Properties predicted by machine learning for known or invented materials:

compound  theory  remark  energy of formation ΔE_f [eV atom⁻¹]
amorphous Co60Zr30Hf10 oxide  ML-r²SCAN+rVV10  a learned potential made the glass  -2.7
amorphous Ga22W78  ML-r²SCAN+rVV10  a learned potential made the glass  0.4
amorphous arsenic-antimony-tellurium-selenium (3 at.% As, 69 at.% Sb, 14 at.% Te and 14 at.% Se)  ML-r²SCAN+rVV10  a learned potential made the glass  0.0
amorphous Se60Zn25Si8Sn7 oxide  ML-r²SCAN+rVV10  a learned potential made the glass  -1.4
amorphous Zn₂₁.₅Ge₁₁.₇Hf₇.₃O₅₉.₅  ML-r²SCAN+rVV10  a learned potential made the glass  -2.1
amorphous Si₂₄.₅Te₇.₃P₁.₃O₆₆.₉  ML-r²SCAN+rVV10  a learned potential made the glass  -2.5
amorphous Al₁₅.₉Si₁₂.₄Mg₁₁.₆O₆₀.₂  ML-r²SCAN+rVV10  a learned potential made the glass  -3.1
amorphous nickel-lanthanum-tantalum (53 at.% Ni, 41 at.% La and 6 at.% Ta)  ML-r²SCAN  a learned potential made the glass  -0.2
amorphous Lu51Ta49 oxynitride with 55% N  ML-r²SCAN+rVV10  a learned potential made the glass  -2.3
amorphous Al₂₈.₉Hf₁₀.₂O₅₅.₅N₅.₅  ML-r²SCAN+rVV10  a learned potential made the glass  -3.2
amorphous silicon-nitrogen-tellurium-hydrogen (6 at.% Si, 30 at.% N, 29 at.% Te and 35 at.% H, ρ = 1.649 g/cm³)  ML-r²SCAN+rVV10  a learned potential made the glass  -0.2
amorphous Si₁₈.₃Al₁₀.₉Ge₆O₆₄.₉  ML-r²SCAN+rVV10  a learned potential made the glass  -2.8